Neural-network predictions for possibly hypothetical materials (not first-principles results):

Formula; Method; Remark; Result
a-Ba0.8Ga0.2O0.8N0.2/InGaP2 interface; ML-r²SCAN with hybrid band edges; "a learned potential made the glass; this method failed a lab check"; ΔEc (Ba0.8Ga0.2O0.8N0.2 relative to InGaP2) 0.57 eV
a-Hf0.7Sc0.3O1.35N0.34/4H-SiC interface; ML-r²SCAN with hybrid band edges; "a learned potential made the glass; this method failed a lab check"; ΔEc (Hf0.7Sc0.3O1.35N0.34 relative to 4H-SiC) 0.31 eV
a-Al0.8Zr0.2O1.37N0.15/GaAs interface; ML-r²SCAN with hybrid band edges; "a learned potential made the glass; this method failed a lab check"; ΔEc (Al0.8Zr0.2O1.37N0.15 relative to GaAs) 2.04 eV
amorphous Hf2Y2O7 on monolayer WSe2; ML-r²SCAN with hybrid band edges; "a learned potential made the glass; this method failed a lab check"; ΔEc (Hf2Y2O7 relative to WSe2) 2.30 eV
a-Al0.6Si0.4O1.7/4H-SiC interface; ML-r²SCAN with hybrid band edges; "a learned potential made the glass; this method failed a lab check"; ΔEc (Al0.6Si0.4O1.7 relative to 4H-SiC) 1.69 eV
amorphous Hf0.9Ti0.1O2 on Si; ML-r²SCAN with hybrid band edges; "a learned potential made the glass; this method failed a lab check"; ΔEc (Hf0.9Ti0.1O2 relative to Si) 1.16 eV
amorphous Ti0.9Si0.1O2 on Ge; ML-r²SCAN with hybrid band edges; "a learned potential made the glass; this method failed a lab check"; ΔEc (Ti0.9Si0.1O2 relative to Ge) 1.24 eV
a-Y0.9B0.1O1.5/GaN interface; ML-r²SCAN with hybrid band edges; "a learned potential made the glass; this method failed a lab check"; ΔEc (Y0.9B0.1O1.5 relative to GaN) 1.61 eV